Rough figures, taken from calculations and perturbed at random.

For Pb in place of Ge or Si at the interface of Si0.75Ge0.25 on Si(110) (1.19×10¹⁴ per cm²) (remark: the alloy is an ordered stand-in), approximate hybrid DFT (HSE06) gives the impurity segregation energy (interface minus bulk Si0.75Ge0.25) as about 0.0 eV.
Approximate hybrid DFT (HSE06) impurity segregation energy (interface minus bulk GaAs) for P in place of As at the interface of AlAs on GaAs(001) (1.56×10¹⁴ per cm²): -0.10 eV.
The impurity segregation energy (interface minus bulk In0.5Ga0.5As) that approximate hybrid DFT (HSE06) assigns to P incorporated on the As sublattice at the In0.5Al0.5As-on-In0.5Ga0.5As(001) interface (at a coverage of 1.44 × 10¹⁴ atoms cm⁻²) is about -0.06 eV.
In the approximate DFT (r2SCAN) description of P incorporated on the N sublattice at the Al0.25Ga0.75N-on-GaN(0001) interface (at a coverage of 2.85 × 10¹⁴ atoms cm⁻²), the impurity segregation energy (interface minus bulk Al0.25Ga0.75N) is about -0.30 eV.
The impurity segregation energy (interface minus bulk Al0.25Ga0.75N) that approximate DFT (r2SCAN) assigns to the Sn-for-Al or Sn-for-Ga substitution at the heterointerface of Al0.25Ga0.75N on (0001)-oriented GaN (at a coverage of 2.85 × 10¹⁴ atoms cm⁻²) is -0.02 eV.
Approximate DFT (r2SCAN) | Bi incorporated on the As sublattice at the In0.5Al0.5As-on-In0.5Ga0.5As(001) interface (at a coverage of 1.44 × 10¹⁴ atoms cm⁻²) | impurity segregation energy (interface minus bulk In0.5Al0.5As) | about -0.19 eV
The impurity segregation energy (interface minus bulk Si0.75Ge0.25) for Li in an interfacial interstitial site of the Si-on-Si0.75Ge0.25(001) heterostructure (at a coverage of 0.83 × 10¹⁴ atoms cm⁻²) (remark: the alloy is an ordered stand-in), according to approximate DFT (r2SCAN), is -0.05 eV.
Evaluating the impurity segregation energy (interface minus bulk GaAs) for the Sn-for-Al or Sn-for-Ga substitution at the heterointerface of Al0.5Ga0.5As on (001)-oriented GaAs (at a coverage of 1.56 × 10¹⁴ atoms cm⁻²) with approximate hybrid DFT (HSE06) gives about -0.09 eV.
Estimated E(impurity at interface) − E(impurity in bulk Ge) for interstitial F at the Ge/Si(110) interface (at a coverage of 1.59 × 10¹⁴ atoms cm⁻²) (approximate hybrid DFT (HSE06)): about -0.05 eV.
